A fitted model's guesses for known or invented materials

Compound	Symmetry	Method	Result
Zr2Pd2Na	P4/mbm	ML-r²SCAN	plasma energy ħω_p 3.04 eV
Ba-Mn-Ni-Rh compound Ba4MnNi6Rh4	P-3m1	ML-r²SCAN	plasma energy ħω_p 2.26 eV
La2Pt3Si (lanthanum platinum silicide)	R-3m	ML-r2SCAN, from the Fermi surface	direction-averaged plasma frequency 4.62 eV
LaY4Mg2Sc3	C2/m	ML-r²SCAN	plasma energy ħω_p 1.77 eV
Ca2Mg5Sc15Zn16Ge6	P21/m	ML-r²SCAN	plasma energy ħω_p 1.86 eV
Sc2NiGe2 (scandium nickel germanide)	C2/m	ML-r²SCAN	plasma energy ħω_p 2.65 eV
Hf2Mg6NiIr7	P63/mmc	ML-r²SCAN	plasma energy ħω_p 3.32 eV
La8As2P3	Immm	ML-r2SCAN+rVV10	plasma energy ħω_p 1.88 eV